These calculated values have been blurred a little, so none is exact.

For the Ru (10-11) grain boundary with C at interstitial site 1, the segregation energy normalized by the number of defects at the approximate LDA (Quantum ESPRESSO, on a learned potential's structure, mesh ang: 32) level of theory is about -0.57 eV.
The approximate r2SCAN+rVV10 functional places the separation work for a film of tetragonal PdSe(100) on rhombohedral InSe(0001) at 0.6 J/m².
Note on migration of the Pd_Rh–V_Rh pair in Rh: migration barrier in all three dimensions with approximate r2SCAN is 2.0 eV.
In approximate r2SCAN+rVV10 with HSE06 band edges, the conduction band offset (RbTbSe₂ relative to La₂SiO₅) associated with a rhombohedral RbTbSe₂(10-14)/monoclinic La₂SiO₅(100) heterostructure (remark: 4f levels left out) is about -1.26 eV.
According to approximate HSE06+SOC, the valence band offset (In₀.₄₃₇₅Al₀.₅₆₂₅P relative to Al₀.₉₃₇₅Ga₀.₀₆₂₅As) for In0.4375Al0.5625P/Al0.9375Ga0.0625As on AlAs0.5625P0.4375(110) equals about -0.23 eV.
The short answer is that the approximate HSE06+SOC conduction band offset (Al₀.₈₇₅Ga₀.₁₂₅P relative to GaAs₀.₂₅P₀.₇₅) for the GaP₀.₇₅As₀.₂₅–Ga₀.₁₂₅Al₀.₈₇₅P heterointerface, coherently strained to (001)-oriented GaP is about -0.45 eV.
The approximate HSE06 functional places the binding energy (F_O• + V_O× -> (F_O–V_O)•, energy released on pairing) for a F–vacancy defect pair (FO–VO) in ZnO at 0.03 eV.
Q: What is the approximate r2SCAN+rVV10 with HSE06 band edges conduction band offset (RbCl relative to AgAlTe₂) for a cubic RbCl(100)/tetragonal AgAlTe₂(101) heterostructure? A: 1.31 eV.
The approximate HSE06+SOC change in n-type Schottky barrier height for P for Si in plane 4 (site 1, with 4 Si as neighbours) at a contact of amorphous Co0.50Si0.50 on Si, sample 1 is -0.57 eV.
Note on a film of cubic TiTc(100) on orthorhombic BaH₂(100) (remark: this method failed a lab check: a barrier's change between two metals on one substrate): p-type SBH with approximate r2SCAN+rVV10 with HSE06 band edges is about 2.52 eV.
With approximate r2SCAN+rVV10 with HSE06 band edges, the valence band offset (MgAl₂Se₄ relative to CF) for 1L-CF/1L-MgAl₂Se₄ (remark: this method failed a lab check: barrier for holes) is about 3.86 eV.
With approximate r2SCAN (Ansatz, on a learned potential's structure, mesh ang: 48), the segregation energy normalized by the number of defects for a Σ11(113) coincidence-site-lattice boundary in rhodium hosting nitrogen in interstitial cavity 1 (cell size ×2) is about -0.43 eV.
